# Output of a DFT surrogate for known or invented materials

Q: What does an ML model of a learned potential give for amorphous Se91Y9 oxynitride with 16% N?
A: The ρ_mass is 3.88 g/cm3.

Task: estimate the ML model of a learned potential result for melt-quenched amorphous Si–Ta–Sr–Ti–O–N (16.1 at.% Si, 10 at.% Ta, 9.6 at.% Sr, 2.7 at.% Ti, 40.7 at.% O and 21 at.% N).
Answer: ρ_mass 4.77 g/cm3

Task: estimate the ML model of a learned potential result for amorphous Rh57Ta29Si10Mg4 oxide.
Answer: ρ_mass 5.06 g/cm3

Task: estimate the ML model of a learned potential result for melt-quenched amorphous Si–Al–O–N (20.7 at.% Si, 18.3 at.% Al, 45.1 at.% O and 15.9 at.% N).
Answer: ρ_mass 2.73 g/cm3

Task: estimate the ML model of a learned potential result for melt-quenched amorphous Si–Ti–La–O (21 at.% Si, 6.9 at.% Ti, 6.5 at.% La and 65.6 at.% O).
Answer: ρ_mass 3.32 g/cm3

Task: estimate the ML model of a learned potential result for melt-quenched amorphous GeSiTeSe (atomic ratio Ge:Si:Te:Se = 32:13:20:35).
Answer: ρ_mass 4.40 g/cm3

Task: estimate the ML model of a learned potential result for amorphous Y60As35Al5 oxynitride with 12% N.
Answer: ρ_mass 4.75 g/cm3

Task: estimate the ML model of a learned potential result for melt-quenched amorphous GeSeS (atomic ratio Ge:Se:S = 30:53:17).
Answer: ρ_mass 3.53 g/cm3

Q: What does an ML model of a learned potential give for melt-quenched amorphous Si–Ta–Y–O (21.7 at.% Si, 6.9 at.% Ta, 4.3 at.% Y and 67.1 at.% O)?
A: The ρ_mass is 3.64 g/cm3.

Q: What does an ML model of a learned potential give for melt-quenched amorphous GeAsSb (atomic ratio Ge:As:Sb = 6:20:74)?
A: The ρ_mass is 5.68 g/cm3.

Q: What does an ML model of a learned potential give for melt-quenched amorphous GeSiS (atomic ratio Ge:Si:S = 36:8:56)?
A: The ρ_mass is 3.01 g/cm3.

Task: estimate the ML model of a learned potential result for amorphous Si79Pt21 oxynitride with 12% N.
Answer: ρ_mass 3.01 g/cm3

Q: What does an ML model of a learned potential give for amorphous S74La26 oxynitride with 37% N?
A: The ρ_mass is 4.05 g/cm3.

Task: estimate the ML model of a learned potential result for amorphous Ga15Sb10S75.
Answer: ρ_mass 3.00 g/cm3

Q: What does an ML model of a learned potential give for melt-quenched amorphous Ta–La–Si–O (11.3 at.% Ta, 11 at.% La, 11 at.% Si and 66.7 at.% O)?
A: The ρ_mass is 5.62 g/cm3.

Task: estimate the ML model of a learned potential result for melt-quenched amorphous AsTe (atomic ratio As:Te = 28:72).
Answer: ρ_mass 5.59 g/cm3

Q: What does an ML model of a learned potential give for melt-quenched amorphous Ga–Ti–O–N (39 at.% Ga, 2.1 at.% Ti, 51.9 at.% O and 7.1 at.% N)?
A: The ρ_mass is 4.33 g/cm3.

Task: estimate the ML model of a learned potential result for melt-quenched amorphous Si–Ta–Sc–O–N (20.8 at.% Si, 12.5 at.% Ta, 1.4 at.% Sc, 45.7 at.% O and 19.6 at.% N).
Answer: ρ_mass 4.58 g/cm3

Q: What does an ML model of a learned potential give for melt-quenched amorphous Si–Ti–O–N (23.6 at.% Si, 13.9 at.% Ti, 37.5 at.% O and 25 at.% N)?
A: The ρ_mass is 3.19 g/cm3.

Task: estimate the ML model of a learned potential result for amorphous Ge21Te46Si33.
Answer: ρ_mass 4.41 g/cm3

Q: What does an ML model of a learned potential give for melt-quenched amorphous Si–Sc–Sr–O (23 at.% Si, 10.4 at.% Sc, 2.5 at.% Sr and 64.1 at.% O)?
A: The ρ_mass is 2.77 g/cm3.

Q: What does an ML model of a learned potential give for melt-quenched amorphous GeSiS (atomic ratio Ge:Si:S = 26:6:68)?
A: The ρ_mass is 2.20 g/cm3.

Task: estimate the ML model of a learned potential result for melt-quenched amorphous SiAsS (atomic ratio Si:As:S = 18:25:57).
Answer: ρ_mass 2.32 g/cm3

Task: estimate the ML model of a learned potential result for melt-quenched amorphous SiTe (atomic ratio Si:Te = 23:77).
Answer: ρ_mass 4.69 g/cm3

Q: What does an ML model of a learned potential give for amorphous Al48Si23Ta15Sr14 oxide?
A: The ρ_mass is 3.82 g/cm3.

Q: What does an ML model of a learned potential give for amorphous Ga11S89?
A: The ρ_mass is 2.24 g/cm3.

Q: What does an ML model of a learned potential give for melt-quenched amorphous Si–La–O–N (27.5 at.% Si, 8.7 at.% La, 55.5 at.% O and 8.3 at.% N)?
A: The ρ_mass is 3.44 g/cm3.

Task: estimate the ML model of a learned potential result for amorphous Si81Al9Y10 oxynitride with 8% N.
Answer: ρ_mass 2.60 g/cm3

Q: What does an ML model of a learned potential give for melt-quenched amorphous GeSbSe (atomic ratio Ge:Sb:Se = 23:11:66)?
A: The ρ_mass is 4.29 g/cm3.

Task: estimate the ML model of a learned potential result for melt-quenched amorphous La–Al–Si–O (21.6 at.% La, 10 at.% Al, 6.9 at.% Si and 61.4 at.% O).
Answer: ρ_mass 4.93 g/cm3

Q: What does an ML model of a learned potential give for melt-quenched amorphous GeSbTeSe (atomic ratio Ge:Sb:Te:Se = 12:26:35:27)?
A: The ρ_mass is 5.34 g/cm3.

Task: estimate the ML model of a learned potential result for melt-quenched amorphous La–Si–Al–O (21 at.% La, 12.4 at.% Si, 4.1 at.% Al and 62.5 at.% O).
Answer: ρ_mass 4.88 g/cm3